Q: What does ML-r2SCAN with HSE06 band edges give for a Ni3B contact on 6H-SiC (0001) (remark: this method failed a lab check)?
A: The Schottky barrier to the conduction band is 1.16 eV.

Q: What does ML-r2SCAN with HSE06 band edges give for a Ti3Ir contact on ZnTe (001) (remark: this method failed a lab check)?
A: The Schottky barrier to the conduction band is 1.29 eV.

Task: estimate the ML-r2SCAN with HSE06 band edges result for a CrP2 contact on SiGe (110) (remark: this method failed a lab check).
Answer: Schottky barrier to the conduction band 0.60 eV

Q: What does ML-r2SCAN with HSE06 band edges give for a Ta2B contact on Si (111), with interfacial Ge (remark: this method failed a lab check)?
A: The Schottky barrier to the conduction band is 0.47 eV.

Q: What does ML-r2SCAN with HSE06 band edges give for a LaSn3 contact on AlGaN2 (0001) (remark: this method failed a lab check)?
A: The Schottky barrier to the conduction band is 1.63 eV.

Q: What does ML-r2SCAN with HSE06 band edges give for a RhSi contact on 4H-SiC (0001) (remark: this method failed a lab check)?
A: The Schottky barrier to the conduction band is 1.62 eV.

Task: estimate the ML-r2SCAN with HSE06 band edges result for a VRh contact on InAs (001) (remark: this method failed a lab check).
Answer: Schottky barrier to the conduction band -0.32 eV

Task: estimate the ML-r2SCAN with HSE06 band edges result for a NbZn3 contact on AlGaN2 (000-1) (remark: this method failed a lab check).
Answer: Schottky barrier to the conduction band 2.49 eV

Q: What does ML-r2SCAN with HSE06 band edges give for IrSi on AlN(0001) (remark: this method failed a lab check)?
A: The Schottky barrier to the conduction band is 3.06 eV.

Task: estimate the ML-r2SCAN with HSE06 band edges result for an AuSn contact on BeTe (110) (remark: this method failed a lab check).
Answer: Schottky barrier to the conduction band 1.79 eV

Q: What does ML-r2SCAN with HSE06 band edges give for GdSi on 3C-SiC(001) (remark: this method failed a lab check; 4f levels left out)?
A: The Schottky barrier to the conduction band is 0.46 eV.

Q: What does ML-r2SCAN with HSE06 band edges give for a LaB6 contact on Si (111), with interfacial B (remark: this method failed a lab check)?
A: The Schottky barrier to the conduction band is 0.62 eV.

Q: What does ML-r2SCAN with HSE06 band edges give for a RhSn contact on 4H-SiC (0001) (remark: this method failed a lab check)?
A: The Schottky barrier to the conduction band is 1.43 eV.

Task: estimate the ML-r2SCAN with HSE06 band edges result for a Hf3Rh5 contact on Ge (110) (remark: this method failed a lab check).
Answer: Schottky barrier to the conduction band 0.55 eV

Task: estimate the ML-r2SCAN with HSE06 band edges result for a Ni3B contact on 6H-SiC (000-1) (remark: this method failed a lab check).
Answer: Schottky barrier to the conduction band 1.07 eV

Q: What does ML-r2SCAN with HSE06 band edges give for a PdIn contact on CdS (0001) (remark: this method failed a lab check)?
A: The Schottky barrier to the conduction band is 0.32 eV.